Machine-learning estimates, not calculations

[estimated r2SCAN+rVV10] P63/mmc Zr(10-11) on Fm-3m Ag(110): work of separation = 2.87 J/m²
[estimated r2SCAN+rVV10] R-3m BaSiF6 (11-20) with a P63/mmc InSe (0001) overlayer: work of separation = 0.2 J/m²